Rough figures, taken from calculations and perturbed at random.

The table lists the approximate HSE06 hybrid DFT metastable (1-/2-) thermodynamic transition level below the conduction band edge for the N–Sc complex (N_O–Sc_Hf) in ordered Hf0.5Zr0.5O2 (Pc, monoclinic, compositionally ordered alloy) as about 3.88 eV.
Estimated binding energy of the complex (neutral defects, energy released on pairing) for Be on Ga's site next to Ge on Ga's site in beta-Ga2O3 (C2/m) (approximate HSE06 hybrid DFT): about 3.87 eV.
For the conduction band step from GaSe to PtTeS for PtTeS on GaSe, the approximate r2SCAN+rVV10 with HSE06 band edges value is about -1.5 eV.
Modelling the junction between Al0.5In0.5P and Ga0.75In0.25P, pseudomorphic on GaAs(001) with approximate HSE06 with spin–orbit coupling, one finds that the valence band step from In0.25Ga0.75P to In0.5Al0.5P is -0.6 eV.
Q: What is the approximate r2SCAN (VASP, on a learned potential's structure, coarse mesh) E_seg per defect for a Σ5(310) grain boundary in Cu with S at interstitial site 1 and O at interstitial site 2? A: about -1.13 eV.
